GaNi₂₁Si₂Zn₉ (C2/m, No. 12)
functional: ML-r²SCAN
average interband dielectric loss factor ε″ over the 800–2500 nm band: 49.2

Al₄LaPt₂Si (P4/nmm, No. 129)
functional: ML-r²SCAN
average interband dielectric loss factor ε″ over the 800–2500 nm band: 32.1

Bi₂Ti (C2/m, No. 12)
functional: ML-r2SCAN+rVV10
average interband dielectric loss factor ε″ over the 800–2500 nm band: 36.9

Ca₄Ge₃Sc (I4/mcm, No. 140)
functional: ML-r²SCAN
average interband dielectric loss factor ε″ over the 800–2500 nm band: 6.4

Ga₅NiSc₆ (Cmmm, No. 65)
functional: ML-r²SCAN
average interband dielectric loss factor ε″ over the 800–2500 nm band: 30.7

GaLi₃Ni₂ (I4/mmm, No. 139)
functional: ML-r²SCAN
average interband dielectric loss factor ε″ over the 800–2500 nm band: 26.8

Hf2Mg4Co6Si3Ge3 (Cm)
functional: ML-r²SCAN
average interband dielectric loss factor ε″ over the 800–2500 nm band: 27.3

MoNi₆Ta (Pmm2, No. 25)
functional: ML-r²SCAN
average interband dielectric loss factor ε″ over the 800–2500 nm band: 40.5